Learned estimates of DFT results for materials that may not exist (not first-principles results)

ML-r²SCAN+rVV10 run on scandium trialuminide (111) on titanium disilicide (111) (C54 structure) (remark: this method failed a lab check) finished: interfacial work of separation = 2.13 J/m²
ML-r²SCAN+rVV10 run on cadmium(0001) on TaN-terminated tantalum nitride (11−21) (ε-TaN structure) (remark: this method failed a lab check) finished: interfacial work of separation = 1.59 J/m²
ML-r²SCAN+rVV10 run on zirconium(0001) on strontium molybdate (001) (scheelite type) (remark: this method failed a lab check) finished: interfacial work of separation = 2.53 J/m²
ML-r²SCAN+rVV10 run on CuAu(101) on S-terminated Ti2SC(0001) (211 MAX type) (remark: this method failed a lab check) finished: interfacial work of separation = 1.58 J/m²
ML-r²SCAN+rVV10 run on Cd(0001) on SiO2(110) (rutile structure) (remark: this method failed a lab check) finished: interfacial work of separation = 0.52 J/m²
ML-r²SCAN+rVV10 run on copper(111) on yttrium orthosilicate (−111) (X2 oxyorthosilicate type) (remark: this method failed a lab check) finished: interfacial work of separation = 0.99 J/m²
ML-r²SCAN+rVV10 run on zinc(0001) on diplatinum silicide (112) (ThH2 type) (remark: this method failed a lab check) finished: interfacial work of separation = 2.08 J/m²
ML-r²SCAN+rVV10 run on CoAl(110) on VB(111) (CrB structure) (remark: this method failed a lab check) finished: interfacial work of separation = 4.37 J/m²
ML-r²SCAN+rVV10 run on Pt(111) on Al-ended Nb2AlC(0001) (211 MAX structure) (remark: this method failed a lab check) finished: interfacial work of separation = 4.99 J/m²
ML-r²SCAN+rVV10 run on lead(111) on Ti-terminated Ti2SC(0001) (211 MAX type) (remark: this method failed a lab check) finished: interfacial work of separation = 2.77 J/m²
ML-r²SCAN+rVV10 run on antimony(0001) on Ta-terminated ditantalum boride (001) (CuAl2 type) (remark: this method failed a lab check) finished: interfacial work of separation = 2.21 J/m²
ML-r²SCAN+rVV10 run on iron(110) on dititanium nitride (111) (anti-rutile type) (remark: this method failed a lab check) finished: interfacial work of separation = 3.54 J/m²
ML-r²SCAN+rVV10 run on Os(0001) on SnO2(100) (rutile structure) (remark: this method failed a lab check) finished: interfacial work of separation = 2.21 J/m²
ML-r²SCAN+rVV10 run on Pt3Sn(111) on tungsten disilicide (101) (molybdenum disilicide type) (remark: this method failed a lab check) finished: interfacial work of separation = 3.44 J/m²
ML-r²SCAN+rVV10 run on scandium(0001) on zirconia(001) (tetragonal zirconia structure) (remark: this method failed a lab check) finished: interfacial work of separation = 2.76 J/m²
ML-r²SCAN+rVV10 run on iridium(111) on rhodium silicide (110) (FeSi type) (remark: this method failed a lab check) finished: interfacial work of separation = 3.91 J/m²